Read every value below as a machine-learned estimate of what the stated method would give, not as a calculation or measurement. Some random noise has been added.

Result for the dopant-decorated vacancy CV in Si (Fd-3m) with interstitial N attached, ML-estimated HSE06 level, interstitial detachment energy (cost of moving the added interstitial far from the cluster, all species neutral): 4.34 eV.
The entry for Sb substituting for Ge and one Mn atom in an interstitial position side by side in SiGe (F-43m) records the ML-estimated HSE06 pair dissociation energy (energy needed to split the neutral pair into isolated neutral defects) as 0.37 eV.
With exchange and correlation described by ML-estimated HSE06, the total neutral-cluster binding energy for a vacancy decorated with three C and one Si on adjacent substitutional sites in germanium is 0.76 eV.
The ML-estimated HSE06 functional places the binding energy for a complex of Ni substituting for Si and an extra Ru atom between lattice sites at nearest-neighbour separation in Si (Fd-3m) (remark: all defects neutral) at about 1.59 eV.
Result for the nearest-neighbour pair of Ba at a site normally held by Ge and the Cd-on-Si substitution in SiGe, ordered as zinc blende (the real alloy is random), ML-estimated HSE06 level, binding energy (energy released when two neutral defects form a neutral pair): about 1.8 eV.
In the ML-estimated HSE06 description of the nearest-neighbour pair of one Mn atom in an interstitial position and Fe on the Ge sublattice in SiGe (F-43m), the pair binding energy (neutral charge states, negative if unbound) is 1.93 eV.
Applied to a complex of Se occupying one Si site and the Ag_i defect at nearest-neighbour separation in Si (Fd-3m), ML-estimated HSE06 gives the binding energy (energy released when two neutral defects form a neutral pair) as 0.58 eV.
Within the ML-estimated HSE06 approximation, the neutral-state binding energy for B substituting for Ge as a nearest neighbour of one Zr atom in an interstitial position in germanium takes the value 1.2 eV.
Next is a single Sn3NV defect in germanium, where ML-estimated HSE06 puts the cluster binding energy (isolated neutral vacancy and dopants minus the neutral cluster) at 3.4 eV.
Applied to the Cu interstitial bound to the vacancy-centred Si2V cluster in Ge (Fd-3m), ML-estimated HSE06 gives the capture energy (drop in energy on adding one neutral interstitial to the neutral cluster) as 3.7 eV.
